Output of a DFT surrogate for materials that may not exist

compound & symmetry & functional & elastic stiffness C12 [GPa] \\
\hline
Sc5ZrRh4 & P4/mmm & ML-r2SCAN meta-GGA & 86 \\
EuCu(SO$_4$)(OH)$_2$ & P$\bar{1}$, no. 2 & ML-r²SCAN+rVV10 & 46 \\
BaLaGdO$_4$ & Imma, no. 74 & ML-r2SCAN meta-GGA & 67 \\
HfMn$_5$Ge & P4/mmm, no. 123 & ML-r2SCAN meta-GGA & 39 \\
VRh$_7$ & Fm$\bar{3}$m, no. 225 & ML-r2SCAN meta-GGA & 206 \\
HfTaTcRu$_5$ & P$\bar{3}$1m, no. 162 & ML-r2SCAN meta-GGA & 204 \\
Sc$_3$InSe$_6$ & P$\bar{6}$m2, no. 187 & ML-r²SCAN+rVV10 & 41 \\
CaLaBi$_6$ & P4/mmm, no. 123 & ML-r²SCAN+rVV10 & 46 \\
Cu$_2$Pd$_5$In & I4/mmm, no. 139 & ML-r2SCAN meta-GGA & 123 \\
ZnMn4Cu & F-43m & ML-r2SCAN meta-GGA & 50 \\
ZrPdSi$_3$ & P2/m, no. 10 & ML-r2SCAN meta-GGA & 97 \\
NiPd2Pt3 & C2/c & ML-r2SCAN meta-GGA & 180 \\